Predictions of a model fitted to DFT for materials that may not exist.

At the ML-r2SCAN+rVV10 level, melt-quenched amorphous GeSbTe (atomic ratio Ge:Sb:Te = 8:46:46) (remark: a learned potential made the glass) shows a mean coordination of 2.8.
At the ML-r2SCAN level, Ba3Ir4Ga4 in I-43m shows a vibrational free energy (600 K) of -209 meV/atom.
According to ML-r2SCAN+rVV10, La4NP3 in Pmmm has a states at Fermi level of 0.0308 per eV per atom.
According to ML-r2SCAN+rVV10 with HSE06 band edges, the rhombohedral PtTe (0001)/sillenite Bi12GeO20 (100) interface, coincidence cell 2 (remark: this method failed a lab check) has a hole barrier of 1.68 eV.
According to ML-r2SCAN, Ba2LaF8 in Immm has a states at the Fermi level of 0.494 per eV per atom.
At the ML-r2SCAN shifted to the HSE06 gap level, Cs3F9PbZn2 in P-3m1, trigonal shows a Abbe number of 49.0.
At the ML-PBE0 level, ZnMgW2Se8 in P-4n2 shows an estimated least direct gap of 2.14 eV.
According to ML-r2SCAN shifted to the HSE06 gap with spin–orbit coupling, HCa(NH2)2ZnI3 in Amm2 has a refractive index at 589 nm of 1.98.
According to ML-r2SCAN, CrPd2Pt9 in P4/mmm, tetragonal has a highest plasma frequency of 5.27 eV.
According to ML-r2SCAN, LaMg6Ni4 in P-6m2, hexagonal has a least unscreened plasma energy over polarisations of 3.24 eV.
At the ML-r2SCAN level, As4MgNi3Sr2 in P-4m2, tetragonal shows a permittivity at 633 nm (ε1) of -0.1.
According to ML-r2SCAN, B7RhSc3 in Cmcm, orthorhombic has a states at Fermi level with spin-orbit coupling of 0.278 per eV per atom.